Correction: the ML-estimated band gap of the barium tin bismuth selenide Ba3Sn0.45Bi2.55Se8 is 0.31 electronvolts.

Thanks — so the sodium lithium tungsten oxide NaLi0.1W1.9O6 has an ML-estimated bandgap of 3.61 eV, right?

BiCl3O12    ML-estimated bandgap    3.97 electron-volts

Rb2CoCu3Ni3Se8: ML-estimated energy gap = 0.29 eV

Properties of Al0.9In0.1As0.9Sb0.1
ML-estimated energy gap: 2.1 eV

# room-temperature ML-estimated band gap for Na5Ca4Si4S16F
value = '4.01 electronvolts'

Product: the aluminum indium copper selenide Al0.6In0.4CuSe2 (I-42d)
ML-estimated bandgap: 1.6 eV

By comparison, the ML-estimated band gap of TiNF is 2.13 electronvolts.

Panel (b): MgCuGeTe4, room-temperature ML-estimated energy gap 0.78 electronvolts.

CuI1.6Cl0.4 is known to have a room-temperature ML-estimated forbidden gap of 1.7 eV.

Slide 4: Sn3Sb4Se6S3 at a glance
ML-estimated band gap: 1.38 eV

Recall: the ML-estimated band gap of K2Zn13Sb3Br3O17 is 3.72 eV.